# Neural-network predictions (not simulated directly)

crystal  space group  system  theory  remark  result
Th6Pt16Mg7(111) surface  Fm-3m  -  ML-r2SCAN meta-GGA  -  surface energy 1.33 J/m^2
Pm-3m Na3OCl(100) on P4mm BaTiO3(100)  -  -  ML-r2SCAN+rVV10  this method failed a lab check  separation work 2.34 J/m^2
SrZrRh  P4/nmm  (100) surface  ML-r2SCAN meta-GGA  -  work function φ 2.79 eV
trigonal Se(10-10) deposited on rhombohedral NaRhO2(10-14)  -  -  ML-r2SCAN+rVV10 with HSE06 band edges  -  barrier height for holes going from Se to NaRhO2 0.13 eV